Calculated results with some random noise added

Within approximate DFT-HSE06, a defect pair of an interstitial Cu atom and substitutional Al on the Hf site in m-HfO2 is found to have a binding energy ((Al_Hf–Cu_i)¹⁺ formed from Al_Hf¹⁻ + Cu_i²⁺, positive means attraction) of 1.38 eV.